rhombohedral In2Si2Sr(10-17) surface [R3]; ML-DFT (r2SCAN); surface energy per unit area: 0.67 J m⁻²
rhombohedral PS2Y4(01-18) surface [R-3m]; ML-DFT (r2SCAN); surface energy per unit area: 0.80 J m⁻²
monoclinic Co4Dy3U2(021) surface [C2/m]; ML-DFT (r2SCAN); surface energy per unit area: 1.32 J m⁻²
SrAg2GeSe4 [Ama2], (010) surface; ML-DFT (r2SCAN); surface energy per unit area: 0.33 J m⁻²
cubic HfO2(111) surface [Im-3m]; ML-DFT (r2SCAN); surface energy per unit area: 0.75 J m⁻²
tetragonal F2O2Te(001) surface [I4/mmm]; ML-r2SCAN+rVV10; surface energy per unit area: 0.17 J m⁻²
Sc4Te5S [C2/m], (110) surface; ML-r2SCAN+rVV10; surface energy per unit area: 0.46 J m⁻²
Cd12Zn3ScPS15 [R3m], (0001) surface; ML-DFT (r2SCAN); surface energy per unit area: 0.56 J m⁻²